Q: What does ML-r²SCAN give for LaNiSnB₂ (I4̄m2, tetragonal)?
A: The ħω of the lowest plasmon is 14.6 eV.